Estimated by a model fitted to DFT

the rhombohedral CuRhO2(10-14)/tetragonal AgLaOS(001) interface was studied in estimated r2SCAN+rVV10, where its separation work equals 1.1 J/m².
the hexagonal BaAg5(0001)/C40 NbGe2(0001) interface was studied in estimated r2SCAN+rVV10, where its separation work equals 2 J/m².
Within estimated r2SCAN+rVV10, Cmcm CaAg(001) on Im-3m Nb(110) is found to have a separation work of 2 J/m².
the cubic LaRh2(111)/triclinic CaGe2O5(010) interface was studied in estimated r2SCAN+rVV10 (remark: this method failed a lab check: work of separation), where its separation work equals 1.4 J/m².
Within estimated r2SCAN+rVV10, Bi(0001)/Ti-terminated CaTiO3(010) (remark: this method failed a lab check: a work of adhesion's change between two substrates) is found to have an ideal work of separation (W_sep) of 0.4 J/m².
Within estimated r2SCAN+rVV10, the cubic Ta3Al2C(100)/hcp Os(10-11) interface is found to have a separation work of 5.4 J/m².
the cubic MgAu(111)/cubic Cs2GeF6(111) interface was studied in estimated r2SCAN+rVV10 (remark: this method failed a lab check: work of separation), where its separation work equals 0.3 J/m².
Within estimated r2SCAN+rVV10, the cubic CoGa(111)/FeB-type ZrGe(001) interface is found to have a separation work of 4 J/m².
the tetragonal SrO2(001)/mullite-type Bi2Al4O9(001) interface was studied in estimated r2SCAN+rVV10, where its separation work equals 0.4 J/m².
the tetragonal SrMoO4(001)/rhombohedral CaCN2(01-12) interface was studied in estimated r2SCAN+rVV10, where its separation work equals 0.7 J/m².
Within estimated r2SCAN+rVV10, P21/m ZrSe3(001) on P3221 SiO2(10-10) is found to have a separation work of 0.4 J/m².
Within estimated r2SCAN+rVV10, La(111)/Pd2Si(11−21) (remark: this method has passed no lab check, and failed one on pairs that react) is found to have an ideal work of separation (W_sep) of 2.9 J/m².
Within estimated r2SCAN+rVV10, Fm-3m ScAs(100) on Pbam Ru5Si3(100) is found to have a separation work of 2.7 J/m².
the hexagonal WB2(0001)/cubic K2O(111) interface was studied in estimated r2SCAN+rVV10 (remark: this method failed a lab check: work of separation), where its separation work equals 0.7 J/m².
Within estimated r2SCAN+rVV10, P4/mmm BaNb7O9(001) on I-4 ZnAl2Te4(100) (remark: this method failed a lab check: work of separation) is found to have a separation work of 0.6 J/m².
Bi(0001)/Cu2O(111) was studied in estimated r2SCAN+rVV10 (remark: this method failed a lab check: a work of adhesion's change between two substrates), where its ideal work of separation (W_sep) equals 0.8 J/m².